Estimates for ideal, clean interfaces

At the ML-estimated r2SCAN+rVV10 level, P-3m1 MgI2(0001) on F-43m InP(110) shows a work of separation of 0.18 J/m².